Estimates, from a fitted model

For each compound: ML-estimated static relative permittivity; ML-estimated band gap [eV]; ML-estimated formation enthalpy [eV/atom]; ML-estimated bulk modulus [GPa]
InFe2TaO6 20, 1.93, -2.15, 174
Ba₄Fe₃O₁₀Pr 22, 2.36, -2.64, 102
Ag₂F₄Hg 9, 3.05, -1.31, 58
Ba₇Cu₃O₁₄PbTi 18, 1.65, -2.38, 89
Bi₄Ge₅Ni₆O₂₂ 12, 3.11, -1.54, 96
Eu₃H₁₃Mg₂ 11, 2.20, -0.46, 38.5
Ca₂O₇Pb₂Pd 16, 1.61, -1.74, 124
Ca4LaSm3O10 22, 5.18, -3.55, 114